crystal, symmetry, system, theory, remark, result
Ba3La2Sb4, "P2_12_12_1, #19", antimony vacancy, ML-r²SCAN with HSE06 band edges, further charges may be stable, (+1/0) donor level above the valence band 0.85 eV
Mg3Be4GeAs4P2, "I-4, #82", -, an ML model of an optimally tuned hybrid, -, predicted energy gap 1.88 eV
CaSnTe2, "R-3m, #166", -, ML-r2SCAN, -, formation energy -1.06 eV/atom
ordered RbYSe0.5S1.5, "P3m1, #156", absolute temperature 300 K, ML-r²SCAN+rVV10, -, κ_lat without phonon-isotope scattering 3.7 W/(m K)
Sr3Ge2As4, "P-1, #2", "(011) surface plane, from the bulk band edges", ML-r²SCAN+rVV10, -, IP 3.69 eV
HfNb2Cr8Al, "R3m, #160", -, ML-r2SCAN, -, incompressibility 218 GPa
1L MoS2 with an a-Ti0.9Y0.1O1.95 overlayer, -, -, ML-r²SCAN with hybrid band edges, a learned potential made the glass; this method failed a lab check, electron barrier from the semiconductor into the insulator 0.61 eV
a-Ge0.52Ti0.48ON0.667, -, -, ML-r2SCAN, a learned potential made the glass, E_form -1.78 eV/atom
"SiO2/HfO2 (amorphous, oxide dipole layer with Ge/Al = 75/25)", -, -, ML-r2SCAN, a learned potential made the glass; this method failed a lab check; the HfO2 is largely crystalline, Vth shift 0.022 V
TlS, Pnnm, (110) surface, ML-r2SCAN, -, IP 4.93 eV
amorphous 66.7SiO2–24La2O3–9.3Ta2O5 (mol%), -, -, an ML model of a learned potential, -, density 4.67 g/cm3
amorphous B63Si14Li13P10 oxide, -, -, ML-r²SCAN with HSE06's shift, a learned potential made the glass; this method failed a lab check, predicted Tauc gap energy ET 7.67 eV